Estimated by a model fitted to DFT

spinel-type ZnAl2O4(001) covered by Al(111)
functional: ML-estimated r2SCAN+rVV10
remark: this method failed a lab check: a work of adhesion's change between two substrates
work of separation: 0.96 J/m²

CoSi2(110)/Re(10-10) stack
functional: ML-estimated r2SCAN+rVV10
work of separation: 4.85 J/m²